Estimated by a model fitted to DFT

ML-r²SCAN+rVV10 run on film of SrAg5(0001) on calcium fluoride (110) (remark: this method failed a lab check: work of separation) finished: work of separation = 0.72 J/m²
ML-r²SCAN+rVV10 run on film of PtIn2(111) on dicopper tin trisulfide (010) (remark: this method failed a lab check: work of separation) finished: work of separation = 1.15 J/m²
ML-r²SCAN+rVV10 run on R-3m PtCoO2(0001) on Cmcm MgTi2O5(001) (remark: this method failed a lab check: work of separation) finished: work of separation = 2.69 J/m²
ML-r²SCAN+rVV10 run on Pna21 BeSiN2(010) on P63/mmc K3P(0001) finished: work of separation = 0.69 J/m²
ML-r²SCAN+rVV10 run on Cu3Au(111)/PdCoO2(01−11) interface (remark: this method has passed no lab check, and failed one on pairs that react) finished: work of separation = 2.03 J/m²
ML-r²SCAN+rVV10 run on Fd-3m LaMg2(110) on Pm-3m Fe4N(110) finished: work of separation = 2.5 J/m²
ML-r²SCAN+rVV10 run on Imma BaAg2(112) on Pm-3m YbIn(110) finished: work of separation = 1.44 J/m²
ML-r²SCAN+rVV10 run on film of actinium(110) on trititanium aluminide (20-21) finished: work of separation = 2.08 J/m²
ML-r²SCAN+rVV10 run on Pb(111) on ZrSi(111) (FeB structure) (remark: this method has passed no lab check, and failed one on pairs that react) finished: work of separation = 1.41 J/m²
ML-r²SCAN+rVV10 run on film of yttrium tetraboride (110) on YCo5(10-10) finished: work of separation = 4.48 J/m²
ML-r²SCAN+rVV10 run on film of rhodium(100) on lead selenide (100) (remark: this method failed a lab check: work of separation) finished: work of separation = 2.44 J/m²
ML-r²SCAN+rVV10 run on gold(001)/ruthenium diboride (110) interface (remark: this method has passed no lab check, and failed one on pairs that react) finished: work of separation = 2.95 J/m²
ML-r²SCAN+rVV10 run on film of barium peroxide (001) on InGaSb2(001) [zincblende (100)] finished: work of separation = 0.55 J/m²
ML-r²SCAN+rVV10 run on Os(0001) on Si-ended V3Si(111) (A15 structure) (remark: this method has passed no lab check, and failed one on pairs that react) finished: work of separation = 4.77 J/m²
ML-r²SCAN+rVV10 run on Fddd TiGe2(010) on R-3m Sb2Te2Se(0001) (remark: this method failed a lab check: work of separation) finished: work of separation = 0.46 J/m²
ML-r²SCAN+rVV10 run on film of niobium-germanium(100) on HgIn(01-12) finished: work of separation = 2.45 J/m²
ML-r²SCAN+rVV10 run on Fm-3m LuS(100) on Fm-3m YSb(100) finished: work of separation = 0.88 J/m²
ML-r²SCAN+rVV10 run on film of silica(100) [P41212] on RbLuO2(10-14) finished: work of separation = 1.96 J/m²
ML-r²SCAN+rVV10 run on film of rhombohedral alumina(01-12) on dicalcium silicide (001) finished: work of separation = 1.15 J/m²
ML-r²SCAN+rVV10 run on film of PdCoO2(0001) on IrGe(001) finished: work of separation = 4.05 J/m²
ML-r²SCAN+rVV10 run on film of Cu3Sn(021) on trinickel diselenide (10-11) finished: work of separation = 1.18 J/m²
ML-r²SCAN+rVV10 run on lanthanum(001)/VSi-terminated trivanadium silicide (001) interface (remark: this method has passed no lab check, and failed one on pairs that react) finished: work of separation = 2.89 J/m²
ML-r²SCAN+rVV10 run on film of trigonal silica(10-10) on bismuth oxyselenide (112) finished: work of separation = 1.47 J/m²
ML-r²SCAN+rVV10 run on thallium(0001)/aluminum fluoride (10−10) interface (remark: this method failed a lab check: a work of adhesion's change between two substrates) finished: work of separation = 0.26 J/m²
ML-r²SCAN+rVV10 run on film of PrMg2(100) on palladium monogermanide (101) finished: work of separation = 2.62 J/m²
ML-r²SCAN+rVV10 run on P42/mnm MoO2(100) on Fm-3m ScB12(110) finished: work of separation = 2.65 J/m²
ML-r²SCAN+rVV10 run on film of tantalum triselenide (001) on copper(100) finished: work of separation = 1.52 J/m²
ML-r²SCAN+rVV10 run on film of gold(111) on titanium disilicide (001) [Cmcm] finished: work of separation = 2.36 J/m²
ML-r²SCAN+rVV10 run on 4H SiC(11-20) on P21/m HfS3(001) finished: work of separation = 0.66 J/m²
ML-r²SCAN+rVV10 run on film of Y5Si3(10-10) on thorium monoselenide (100) finished: work of separation = 1.55 J/m²
ML-r²SCAN+rVV10 run on film of ThRh3(111) on iron platinum (001) finished: work of separation = 4.11 J/m²
ML-r²SCAN+rVV10 run on film of hafnium dihydride (101) on hafnium(10-11) finished: work of separation = 3.12 J/m²